IrSn₂/AlN(10-10) Schottky contact by ML-r2SCAN with HSE06 band edges (remark: this method failed a lab check) -> Φ_Bn 3.0 eV
SnSi (F-43m) by ML-r2SCAN+rVV10 -> valence-band hole effective mass 0.25 m_0
AcCl₃ (#176), O-on-Cl substitution (O_Cl) by ML-r2SCAN+rVV10 with HSE06 band edges (remark: further charges may be stable) -> ε(+/0) − E_v 1.4 eV
FeGaMg₃F₁₂ (#2) by ML-r²SCAN -> bulk modulus B_0 85 GPa